crystal & method & remark & Schottky barrier height for electrons [eV] \\
\hline
monolayer PtSe2 on HfSiS & ML-r²SCAN+rVV10 with HSE06 band edges & this method failed a lab check & 0.76 \\
monolayer MoS2 on RhTe2 & ML-r²SCAN+rVV10 with HSE06 band edges & this method failed a lab check & 0.81 \\
monolayer ZrSe2 on Ag(111) & ML-r²SCAN+rVV10 with HSE06 band edges & this method failed a lab check & 0.21 \\
monolayer TiS3 on graphite & ML-r²SCAN+rVV10 with HSE06 band edges & this method failed a lab check & 0.30 \\
1L-GaS contacted by Bi(01$\bar{1}$2) & ML-r²SCAN+rVV10 with HSE06 band edges & this method failed a lab check & 0.62 \\
1L-SnSe$_{2}$ contacted by HfTe$_{2}$ & ML-r²SCAN+rVV10 with HSE06 band edges & this method failed a lab check & 0.21 \\
monolayer Bi2Se3 on NbC(100) & ML-r²SCAN+rVV10 with HSE06 band edges & this method failed a lab check & -0.89 \\
monolayer PbI2 on PdTe2 & ML-r²SCAN+rVV10 with HSE06 band edges & this method failed a lab check & 0.51 \\
1L-α-In$_{2}$Se$_{3}$ (octahedral In down) contacted by TiN(100) & ML-r²SCAN+rVV10 with HSE06 band edges & this method failed a lab check & -0.55 \\
1L-InSe contacted by Pb(111) & ML-r²SCAN+rVV10 with HSE06 band edges & this method failed a lab check & 0.09 \\
monolayer MoS2 on In(001) & ML-r²SCAN+rVV10 with HSE06 band edges & this method failed a lab check & 0.34 \\
1L-ZrNCl contacted by AuAl$_{2}$(111) & ML-r²SCAN+rVV10 with HSE06 band edges & this method failed a lab check & 0.11 \\
monolayer arsenene on 1T-TaSe2 & ML-r²SCAN+rVV10 with HSE06 band edges & this method failed a lab check & 1.26 \\
1L-GaS contacted by Mo(110) & ML-r²SCAN+rVV10 with HSE06 band edges & this method failed a lab check & 0.82 \\
monolayer TiS3 on WSi2(110) & ML-r²SCAN+rVV10 with HSE06 band edges & this method failed a lab check & 0.14 \\
1L-WSSe (Se side down) contacted by PdTe$_{2}$ & ML-r²SCAN+rVV10 with HSE06 band edges & this method failed a lab check & 1.37 \\
1L-ZrS$_{2}$ contacted by Mo(110) & ML-r²SCAN+rVV10 with HSE06 band edges & this method failed a lab check & 0.55 \\
1L-SnSe$_{2}$ contacted by WSi$_{2}$(110) & ML-r²SCAN+rVV10 with HSE06 band edges & this method failed a lab check & 0.11 \\
1L-BiOBr contacted by Cu(100) & ML-r²SCAN+rVV10 with HSE06 band edges & this method failed a lab check & -0.51 \\
1L-HfSe$_{2}$ contacted by RuAl(110) & ML-r²SCAN+rVV10 with HSE06 band edges & this method failed a lab check & 0.29 \\
1L-MoTe$_{2}$ contacted by Rh(111) & ML-r²SCAN+rVV10 with HSE06 band edges & this method failed a lab check & 0.81 \\
1L-HfSe$_{2}$ contacted by CoSi$_{2}$(110) & ML-r²SCAN+rVV10 with HSE06 band edges & this method failed a lab check & 0.30 \\
1L-Sb$_{2}$Te$_{3}$ contacted by Pt$_{3}$Sn(111) & ML-r²SCAN+rVV10 with HSE06 band edges & this method failed a lab check & -0.02 \\
1L-TiS$_{3}$ contacted by VSe$_{2}$ & ML-r²SCAN+rVV10 with HSE06 band edges & this method failed a lab check & 0.55 \\
1L-PtTe$_{2}$ contacted by VSe$_{2}$ & ML-r²SCAN+rVV10 with HSE06 band edges & this method failed a lab check & 0.83 \\
1L-GeS contacted by Ti(0001) & ML-r²SCAN+rVV10 with HSE06 band edges & this method failed a lab check & 1.35 \\
monolayer ZrNCl on TaSe2 & ML-r²SCAN+rVV10 with HSE06 band edges & this method failed a lab check & 0.99 \\
monolayer arsenene on Pt3Sn(111) & ML-r²SCAN+rVV10 with HSE06 band edges & this method failed a lab check & 0.74 \\
1L-antimonene contacted by Ti(10$\bar{1}$1) & ML-r²SCAN+rVV10 with HSE06 band edges & this method failed a lab check & 1.03 \\
1L-BiOBr contacted by Ta$_{2}$Se & ML-r²SCAN+rVV10 with HSE06 band edges & this method failed a lab check & -0.41 \\
1L-ZrNCl contacted by Hf(10$\bar{1}$0) & ML-r²SCAN+rVV10 with HSE06 band edges & this method failed a lab check & -0.24 \\
1L-InSe contacted by W(111) & ML-r²SCAN+rVV10 with HSE06 band edges & this method failed a lab check & 1.03 \\